Estimates only: a machine-learned model predicted what each named method would give, and no value below is a calculation or measurement. Some random noise has been added.

ML-HSE06 predicts the pair binding energy (neutral charge states, negative if unbound) for one Co atom in an interstitial position with an extra vanadium atom between lattice sites as its nearest neighbour in silicon to be 1.4 eV.
Modelling the Te-on-Si substitution sitting between the NiGa film and the SiGe(001) surface (remark: an idealized interface) with ML-r2SCAN, one finds that the segregation energy (energy change on moving the dopant from inside the semiconductor to its most stable interface site) is -1.5 eV.
Here the work of separation (relaxed separated slabs minus the joined interface, per unit area, with the impurity on its preferred side) for the In(101)/β-gallia-type Al2O3(100) interface with O at 2.3 atoms per nm² (remark: not checked against measurements) is given by ML-r2SCAN as about 0.5 J/m².
ML-HSE06 puts the binding energy for the nearest-neighbour configuration of the Sb_Si substitutional defect and Al occupying one Si site in SiGe, ordered as zinc blende (the real alloy is random) (remark: all defects neutral) at 1.5 eV.
Checked the ML-HSE06 defect binding energy (pair and separate parts all uncharged, positive means bound) for the Au-on-Al substitution adjacent to Ru occupying one La site in LaAlO3 and got about 0.22 eV.
The ML-r2SCAN number for the interfacial work of separation of Si-ended CoSi(111) (FeSi structure) covered first with 5.3 atoms of H per square nanometre and then with Au(001) (remark: not checked against measurements) is 1.68 J/m2.
